Estimates from a network trained on simulations for real and hypothetical materials:

Within ML-r²SCAN, NaC3 (space group P-3m1) is found to have a mean linear thermal expansion at 300 K of 22.7 ppm/K.